{"formula": "BaCu2Sn2O7", "sg": "P-3", "xc": "ML-r²SCAN", "ε_inf": 4.41}
{"formula": "BiMnO₃", "sg": "P1̄", "xc": "ML-HSE", "ε_inf": 6.27}
{"formula": "BaCO3", "sg": "C2", "xc": "ML-r²SCAN", "r2SCAN-calculated ε_inf": 2.68}
{"formula": "Hf₂TiCu₃O₉", "sg": "C2", "xc": "ML-HSE", "ε_inf": 4.88}
{"formula": "Ga₃O₇P", "sg": "R3m", "xc": "ML-HSE", "ε_inf": 3.09}
{"formula": "MnMg₆SrO₈", "sg": "P4/mmm", "xc": "ML-HSE", "ε_inf": 3.33}
{"formula": "orthorhombic CaGe₂O₅", "xc": "ML-r²SCAN", "ε_inf": 3.62}
{"formula": "Al₂TeS₂", "sg": "I4₁md", "xc": "ML-HSE", "ε_inf": 5.04}